Estimated by a model fitted to DFT

Fm-3m KI (110)/Pnma SrGd2O4 (001) by estimated r2SCAN+rVV10 -> separation work 0.41 J/m2
I4/mcm W2B (001)/Fm-3m Yb (100) by estimated r2SCAN+rVV10 -> separation work 2.94 J/m2
P63/mmc Os (10-11)/Fm-3m Al (111) by estimated r2SCAN+rVV10 -> separation work 5.25 J/m2
P6/mmm SrPd5 (11-21)/C2/m Ta2Te3 (20-1) by estimated r2SCAN+rVV10 -> separation work 1.43 J/m2
P-62m TaN (10-10)/P4/mbm Hf3Si2 (100) by estimated r2SCAN+rVV10 -> separation work 4.03 J/m2
AgMg (110) bonded to Nb2O5 (110) (B-type pentoxide structure) by estimated r2SCAN+rVV10 (remark: this method failed a lab check: a work of adhesion's change between two substrates) -> ideal work of separation (W_sep) 1.45 J/m2
Im-3m V (110)/Pnma ZrPtGe (100) by estimated r2SCAN+rVV10 -> separation work 3.9 J/m2
P4/mbm Mo3B2(100) on Fm-3m Na2S(110) by estimated r2SCAN+rVV10 (remark: this method failed a lab check: work of separation) -> separation work 1.34 J/m2
W (110) bonded to C-terminated Ti3AlC (001) (antiperovskite structure) by estimated r2SCAN+rVV10 (remark: this method has passed no lab check, and failed one on pairs that react) -> ideal work of separation (W_sep) 4.71 J/m2
Fd-3m YNi2 (100)/Fm-3m ThN (100) by estimated r2SCAN+rVV10 -> separation work 2.65 J/m2
P63/mmc Ti2AlN (0001)/Fd-3m LaNi2 (110) by estimated r2SCAN+rVV10 -> separation work 3.9 J/m2
Fm-3m Au (111)/P21/m Zn3Mo2O9 (001) by estimated r2SCAN+rVV10 (remark: this method failed a lab check: work of separation) -> separation work 0.75 J/m2
Imm2 Cu2GeTe3 (010)/R-3m LiRhO2 (10-14) by estimated r2SCAN+rVV10 (remark: this method failed a lab check: work of separation) -> separation work 0.73 J/m2
Pm-3m ScAl3 (110)/Fm-3m Li3Sb (110) by estimated r2SCAN+rVV10 (remark: this method failed a lab check: work of separation) -> separation work 1.22 J/m2
I4/mcm Cr5B3(001) on Fm-3m LaMg3(100) by estimated r2SCAN+rVV10 -> separation work 3.12 J/m2
Co(0001) on HfGeO4(001) (scheelite structure) by estimated r2SCAN+rVV10 (remark: this method failed a lab check: a work of adhesion's change between two substrates) -> ideal work of separation (W_sep) 1.23 J/m2
R3m MoS2 (0001)/Pnma NaMgF3 (001) by estimated r2SCAN+rVV10 -> separation work 0.21 J/m2
Pm-3m HfIr3 (100)/Fm-3m YH2 (110) by estimated r2SCAN+rVV10 -> separation work 3 J/m2
Pm-3m TiRe (100)/Fm-3m BaSe (100) by estimated r2SCAN+rVV10 (remark: this method failed a lab check: work of separation) -> separation work 1.46 J/m2
P-4m2 InGaP2 (112) [zincblende (110)]/Cc Cu2GeSe3 (010) by estimated r2SCAN+rVV10 -> separation work 1.52 J/m2
Pm-3m NdZn (100)/Pm-3m FeNi3 (111) by estimated r2SCAN+rVV10 -> separation work 3.23 J/m2
Cmcm CaTi2O4 (001)/Fm-3m HfN (100) by estimated r2SCAN+rVV10 -> separation work 1.79 J/m2
I4/mmm TiAl3 (112)/P63/mmc WB2 (0001) by estimated r2SCAN+rVV10 -> separation work 4.52 J/m2
Fm-3m TbAs(100) on Pnma PtSi(100) by estimated r2SCAN+rVV10 -> separation work 1.7 J/m2
Cmcm Pd3Te2(010) on P63/mmc Ru(10-10) by estimated r2SCAN+rVV10 -> separation work 3.18 J/m2
RuAl (110) bonded to K-terminated KMgF3 (001) (cubic perovskite structure) by estimated r2SCAN+rVV10 (remark: this method failed a lab check: a work of adhesion's change between two substrates) -> ideal work of separation (W_sep) 0.25 J/m2
C2/m TiO (201)/Im-3m Na (100) by estimated r2SCAN+rVV10 -> separation work 1.06 J/m2
P63/mmc Ru (0001)/R-3m B (11-20) by estimated r2SCAN+rVV10 (remark: this method failed a lab check: work of separation) -> separation work 3.74 J/m2
P42/nmc HfO2 (101)/Cmcm InI (001) by estimated r2SCAN+rVV10 -> separation work 0.53 J/m2
Pm-3m YPd3 (110)/P4mm BaTiO3 (210) by estimated r2SCAN+rVV10 (remark: this method failed a lab check: work of separation) -> separation work 1.78 J/m2
Im-3m Fe (111)/F-43m InP (111)A by estimated r2SCAN+rVV10 (remark: this method failed a lab check: work of separation) -> separation work 2.93 J/m2
P21/m Pt6Si5 (001)/R-3m NaYS2 (0001) by estimated r2SCAN+rVV10 (remark: this method failed a lab check: work of separation) -> separation work 0.56 J/m2